Estimates for ideal, clean interfaces

a tetragonal Ti2N(210)/fluorite-type NiSi2(110) junction was studied in ML-estimated r²SCAN+rVV10, where its ideal work of separation equals 3.3 J/m².
a hexagonal Pt2Ge(10-10)/cubic MgAg(110) junction was studied in ML-estimated r²SCAN+rVV10, where its ideal work of separation equals 2.8 J/m².
Within ML-estimated r²SCAN+rVV10, an orthorhombic TiSi(210)/cubic K2SnCl6(100) junction (remark: this method failed a lab check: work of separation) is found to have an ideal work of separation of 0.4 J/m².
a B27-TiB(101)/wurtz-stannite Cu2HgSiS4(010) junction was studied in ML-estimated r²SCAN+rVV10 (remark: this method failed a lab check: work of separation), where its ideal work of separation equals 3.2 J/m².
a monoclinic NbSb2(20-1)/InSe(0001) (P6_3/mmc) junction was studied in ML-estimated r²SCAN+rVV10 (remark: this method failed a lab check: work of separation), where its ideal work of separation equals 0.3 J/m².
Within ML-estimated r²SCAN+rVV10, a trigonal Sc2C(0001)/cubic BaSnO3(110) junction (remark: this method failed a lab check: work of separation) is found to have an ideal work of separation of 4.4 J/m².
Within ML-estimated r²SCAN+rVV10, a tetragonal CuAlS2(101)/tetragonal AgInSe2(110) junction is found to have an ideal work of separation of 0.8 J/m².
Fm-3m TaN(100) on P212121 KAs(001) was studied in ML-estimated r²SCAN+rVV10 (remark: this method failed a lab check: work of separation), where its ideal work of separation equals 0.4 J/m².
Within ML-estimated r²SCAN+rVV10, a tetragonal CoPt(001)/orthorhombic LaRh(001) junction is found to have an ideal work of separation of 3.5 J/m².
an orthorhombic SrCaSn(100)/α-GaGeTe(0001) junction was studied in ML-estimated r²SCAN+rVV10, where its ideal work of separation equals 0.5 J/m².
a trigonal CaSb2O6(10-12)/tetragonal Ca4Sb2O(001) junction was studied in ML-estimated r²SCAN+rVV10, where its ideal work of separation equals 1.4 J/m².
Within ML-estimated r²SCAN+rVV10, a trigonal Ta2C(0001)/β-Ta2N(0001) junction is found to have an ideal work of separation of 6.5 J/m².